Estimates, from a fitted model

Columns: ML-estimated melting temperature T_m [kelvins]; ML-estimated heat conductivity [W/m·K]
TbHoS3 = 1856, 1.39
Ar0.95Al0.05 = 107, 3.21
hexagonal CeB2 (space group P6/mmm) = 2478, 32.4
Rb3CeI6 = 875, 0.57
triclinic Mg3Fe4Sb6O24 (space group P-1) = 1563, 7.3
tetragonal K5Hg19 (space group I4/m) = 466, 13.9
Li3NdCl6 = 808, 0.99
Er3Fe5O12 garnet = 1902, 5.6
Ho26Pt9Rh8 = 1519, 5.4
HoH0.99O1.01 = 2045, 4.33
YbIn2 = 1262, 9.9
Hf26Ga9Co8 = 1719, 10.6
Hg3YbS3 (space group R3c) = 1022, 0.66
InCl3 = 681, 1.69
Gd7O12 = 2621, 4.22
ScTlP2S6 = 1085, 1.17
K3Na9Ag2Se7 = 1061, 1.10
Li3PO3 = 1140, 3.71
ZnBPO = 1580, 12.5
BeGeP2 = 1633, 56
LiPS2 = 754, 2.86
Sb(SeO4)F = 890, 2.74
BaIn2GeSe6 = 1162, 0.54
TbHBr2 = 1045, 2.90
TiFeCl6 = 596, 1.06
Ca2Ni3 = 1145, 32.5
PtHgS = 1053, 4.06
Cr2.38Pt1.62 = 1868, 13.1
Cs3CeBr6 = 984, 0.53
Sc5Ge4 = 1818, 2.48
TaRu2 = 2360, 16.1
BeIr = 2358, 116